Estimated by a model fitted to DFT

According to ML-r2SCAN+rVV10, Pm-3m NbIr3(100) on I41/amd YSi2(103) has an ideal work of separation of 5.39 J/m2.

According to ML-r2SCAN+rVV10, Fm-3m YH2(111) on P63/mmc AlTi4N3(0001) has an ideal work of separation of 2.41 J/m2.

According to ML-r2SCAN+rVV10, R-3m Y2C(10-14) on P-3m1 Ta2C(0001) has an ideal work of separation of 2.95 J/m2.

According to ML-r2SCAN+rVV10, P63mc MoN(10-11) on Pnma BaCu2S2(100) (remark: this method failed a lab check: work of separation) has an ideal work of separation of 2.34 J/m2.

According to ML-r2SCAN+rVV10, Fe(110) (Im-3m) on a PdSi(111) (Pnma) substrate has an ideal work of separation of 4.15 J/m2.

At the ML-r2SCAN+rVV10 level, MgBr2(0001) (P-3m1) on a CeO2(111) (Fm-3m) substrate shows an ideal work of separation of 0.34 J/m2.

According to ML-r2SCAN+rVV10, Fm-3m BaF2(110) on I4/mcm RbN3(001) has an ideal work of separation of 0.48 J/m2.

At the ML-r2SCAN+rVV10 level, PdTe2(0001) (P-3m1) on a TaSi2(0001) (P6422) substrate shows an ideal work of separation of 1.5 J/m2.

At the ML-r2SCAN+rVV10 level, I4/mmm ZrH2(101) on Fm-3m Ir(110) shows an ideal work of separation of 4.06 J/m2.

At the ML-r2SCAN+rVV10 level, Sr2Nb5O9(001) (P4/mmm) on a Ca(100) (Fm-3m) substrate shows an ideal work of separation of 1.59 J/m2.

According to ML-r2SCAN+rVV10, TaNi2(001) (I4/mmm) on a ZnAl2Se4(001) (I-4) substrate (remark: this method failed a lab check: work of separation) has an ideal work of separation of 1.76 J/m2.

At the ML-r2SCAN+rVV10 level, Pd(111) on TaN(110) (rock salt structure) (remark: this method has passed no lab check, and failed one on pairs that react) shows an ideal work of separation of 4.37 J/m2.

According to ML-r2SCAN+rVV10, Pt(111) (Fm-3m) on a Rb2PbCl6(111) (Fm-3m) substrate (remark: this method failed a lab check: work of separation) has an ideal work of separation of 1.12 J/m2.

At the ML-r2SCAN+rVV10 level, Y2C(0001) (R-3m) on a PtGe(001) (Pnma) substrate shows an ideal work of separation of 2.93 J/m2.

According to ML-r2SCAN+rVV10, Ta(110) (Im-3m) on a SrAgP(10-14) (P63/mmc) substrate (remark: this method failed a lab check: work of separation) has an ideal work of separation of 2.31 J/m2.

At the ML-r2SCAN+rVV10 level, ScB2(10-11) (P6/mmm) on a NaH(100) (Fm-3m) substrate (remark: this method failed a lab check: work of separation) shows an ideal work of separation of 0.81 J/m2.

According to ML-r2SCAN+rVV10, RhTe(10-10) (P63/mmc) on a LiZnN(100) (F-43m) substrate (remark: this method failed a lab check: work of separation) has an ideal work of separation of 0.9 J/m2.

According to ML-r2SCAN+rVV10, P4/mbm V3B2(201) on F-43m YPtSb(110) (remark: this method failed a lab check: work of separation) has an ideal work of separation of 2.7 J/m2.

According to ML-r2SCAN+rVV10, MoP(10-10) (P-6m2) on a PaN(100) (Fm-3m) substrate has an ideal work of separation of 2.95 J/m2.

At the ML-r2SCAN+rVV10 level, P-6m2 MoP(10-10) on Cmcm TaB(111) shows an ideal work of separation of 3.54 J/m2.

According to ML-r2SCAN+rVV10, Re(10-10) (P63/mmc) on a Hf(10-10) (P63/mmc) substrate has an ideal work of separation of 5.05 J/m2.

According to ML-r2SCAN+rVV10, Pnma Pt2Ge3(100) on I4/mmm Pt2Si(101) has an ideal work of separation of 2.63 J/m2.

According to ML-r2SCAN+rVV10, TiSe2(0001) (P-3m1) on a TlF3(010) (Pnma) substrate (remark: this method failed a lab check: work of separation) has an ideal work of separation of 0.42 J/m2.

According to ML-r2SCAN+rVV10, Hf3Te2(001) (I4/mmm) on an Ir3Si4(100) (Pnma) substrate has an ideal work of separation of 0.88 J/m2.

According to ML-r2SCAN+rVV10, Ta5B6(010) (Cmmm) on an YH2(111) (Fm-3m) substrate has an ideal work of separation of 2.77 J/m2.

According to ML-r2SCAN+rVV10, Fm-3m DyH2(111) on P-3m1 HfSe2(0001) (remark: this method failed a lab check: work of separation) has an ideal work of separation of 1.21 J/m2.

According to ML-r2SCAN+rVV10, P4/mmm Ba2Nb5O9(001) on Fm-3m KBr(100) (remark: this method failed a lab check: work of separation) has an ideal work of separation of 0.44 J/m2.

At the ML-r2SCAN+rVV10 level, Ni2Si(100) (Pnma) on a MgGeP2(001) (I-42d) substrate (remark: this method failed a lab check: work of separation) shows an ideal work of separation of 2.65 J/m2.

According to ML-r2SCAN+rVV10, Ni5Ge3(110) (C2) on a ZnO(10-10) (P63mc) substrate (remark: this method failed a lab check: work of separation) has an ideal work of separation of 2 J/m2.

According to ML-r2SCAN+rVV10, Fddd TiGe2(010) on P42/mnm CoGa3(111) has an ideal work of separation of 2.11 J/m2.

At the ML-r2SCAN+rVV10 level, V3Si(111) (Pm-3n) on a HfIr3(111) (Pm-3m) substrate shows an ideal work of separation of 4.9 J/m2.

At the ML-r2SCAN+rVV10 level, Ag3PS4(010) (Pmn21) on a ZrSe2(0001) (P-3m1) substrate shows an ideal work of separation of 0.28 J/m2.